Estimated by a model fitted to DFT

compound, functional, remark, work of separation [J/m²]
Fe2B(101) deposited on AlInN2(110) [wurtzite (10-10)], ML-estimated r2SCAN+rVV10, this method failed a lab check: work of separation, 1.9
P63/mmc Mg(0001) on Pm-3m FeCo(110), ML-estimated r2SCAN+rVV10, -, 2.6
Nb5Te4(110) deposited on RuAl(111), ML-estimated r2SCAN+rVV10, -, 2.6
Pm-3m LaPd3(111) on R-3m PdCoO2(0001), ML-estimated r2SCAN+rVV10, -, 3.7
TaNi2(112) deposited on ZnSe2(100), ML-estimated r2SCAN+rVV10, this method failed a lab check: work of separation, 3.5
NbRuSb(100) deposited on NaI(100), ML-estimated r2SCAN+rVV10, -, 0.9
TaSb2(20-1) deposited on ErMg(100), ML-estimated r2SCAN+rVV10, -, 2.6
CoGa(111) deposited on MgBr2(0001), ML-estimated r2SCAN+rVV10, this method failed a lab check: work of separation, 0.7
IrO2(110) deposited on CaO(100), ML-estimated r2SCAN+rVV10, this method failed a lab check: work of separation, 1
I4mm Pb2ZrTiO6(100) [perovskite (110)] on I4/mmm PbF4(001), ML-estimated r2SCAN+rVV10, -, 1.2
Cu2GeSe3(010) deposited on InGaP2(112) [zincblende (110)], ML-estimated r2SCAN+rVV10, -, 1.5
La2BiO2(101) deposited on Pt2Si(101), ML-estimated r2SCAN+rVV10, -, 1.8
LaNi2(100) deposited on NbTe2(10-1), ML-estimated r2SCAN+rVV10, -, 1.6
Mo5Si3(101) deposited on MgTiO3(01-12), ML-estimated r2SCAN+rVV10, this method failed a lab check: work of separation, 2.1
NiSi2(111) deposited on Ta3AlC2(0001), ML-estimated r2SCAN+rVV10, -, 3.9
Pnma SrRuO3(100) on Pm-3m LaCd(110), ML-estimated r2SCAN+rVV10, -, 3.7
YPd3(100) deposited on MoP(0001), ML-estimated r2SCAN+rVV10, -, 4.2
C2/m Al2O3(100) on Pnnm RuAs2(010), ML-estimated r2SCAN+rVV10, -, 0.5
NdGa2(0001) deposited on Ta2O5(100), ML-estimated r2SCAN+rVV10, this method failed a lab check: work of separation, 1.9
P-3m1 AgScSe2(10-10) on P-3m1 Nd2O2Se(0001), ML-estimated r2SCAN+rVV10, -, 1.2
Cu(110) deposited on Ba4Sb2O(001), ML-estimated r2SCAN+rVV10, this method failed a lab check: work of separation, 1.3
HfSiO4(100) deposited on ZnCl2(010), ML-estimated r2SCAN+rVV10, -, 0.9
MgCu2(111) deposited on wurtzite CuI(0001)B, ML-estimated r2SCAN+rVV10, this method failed a lab check: work of separation, 0.9
LiBr(100) deposited on BaWO4(001), ML-estimated r2SCAN+rVV10, -, 0.7
CoAl(100) deposited on CuAl2(110), ML-estimated r2SCAN+rVV10, -, 5.6
Cmcm NiB(111) on P63/mmc WS2(0001), ML-estimated r2SCAN+rVV10, this method failed a lab check: work of separation, 0.4
ZrSi2(010) deposited on GaAs(100), ML-estimated r2SCAN+rVV10, this method failed a lab check: work of separation, 2.5
Fm-3m Ir2P(111) on Pm-3m TiIr3(110), ML-estimated r2SCAN+rVV10, -, 4.1
K2UO4(001) deposited on LiF(100), ML-estimated r2SCAN+rVV10, -, 0.3
TiSi2(010) [Fddd] deposited on MoSi2(101), ML-estimated r2SCAN+rVV10, -, 2.9
GaSb(100) deposited on TlCl(100), ML-estimated r2SCAN+rVV10, -, 0.3
CoPt(001) deposited on CaO(100), ML-estimated r2SCAN+rVV10, this method failed a lab check: work of separation, 1